A fitted model's guesses for known or invented materials (not calculations)

[ML-r²SCAN] ZrGa2O3 [P2_1/m]: shear modulus G = 30.5 GPa
[ML-GGA-PBEsol] Y2OGa [P2_1/m], (11-2) slab: E_vac − E_F = 3.26 eV